Estimates for ideal, clean interfaces

1. Ag(111) on CaF2(110): surrogate r2SCAN+rVV10 (remark: this method failed a lab check: a work of adhesion's change between two substrates) work of separation 0.48 J/m²
2. cubic Ir(100)/cubic K2Te(111) interface: surrogate r2SCAN+rVV10 (remark: this method failed a lab check: work of separation) work of separation 1.33 J/m²
3. Ba(110) on B-terminated TiB2(0001): surrogate r2SCAN+rVV10 (remark: this method has passed no lab check, and failed one on pairs that react) work of separation 3.19 J/m²
4. hexagonal AuSn(10-10)/cubic BeTe(100) interface: surrogate r2SCAN+rVV10 (remark: this method failed a lab check: work of separation) work of separation 0.89 J/m²
5. Pm-3n V3Sb(111) on Fm-3m Rh(111): surrogate r2SCAN+rVV10 work of separation 5.29 J/m²
6. cubic Ir(111)/rhombohedral KErTe2(10-14) interface: surrogate r2SCAN+rVV10 (remark: this method failed a lab check: work of separation) work of separation 1.62 J/m²
7. cubic PrH2(110)/orthorhombic Ge2ON2(110) interface: surrogate r2SCAN+rVV10 (remark: this method failed a lab check: work of separation) work of separation 2.44 J/m²
8. tetragonal Hf3Si2(100)/cubic NdZn(110) interface: surrogate r2SCAN+rVV10 work of separation 2.74 J/m²
9. P63/mmc Tl(10-10) on I4/mcm CuAl2(101): surrogate r2SCAN+rVV10 work of separation 1.22 J/m²
10. C2/m TaSb2(001) on P21/m Ta2Se3(10-1): surrogate r2SCAN+rVV10 work of separation 1.16 J/m²
11. P63/mmc SrAgP(10-10) on R-3m KHoS2(10-14): surrogate r2SCAN+rVV10 work of separation 0.76 J/m²
12. Fm-3m PtIn2(111) on Pm-3m Cu3Au(111): surrogate r2SCAN+rVV10 work of separation 2.03 J/m²
13. R-3m Bi4Se3(0001) on P-6m2 GaSe(0001): surrogate r2SCAN+rVV10 (remark: this method failed a lab check: work of separation) work of separation 0.25 J/m²
14. TaN(10-10) (P-62m)/orthorhombic Cu3Ge(100) interface: surrogate r2SCAN+rVV10 work of separation 2.94 J/m²
15. hexagonal Cd(0001)/cubic CoSi2(111) interface: surrogate r2SCAN+rVV10 work of separation 1.51 J/m²
16. cubic YbIn(111)/cubic Ag(111) interface: surrogate r2SCAN+rVV10 work of separation 1.9 J/m²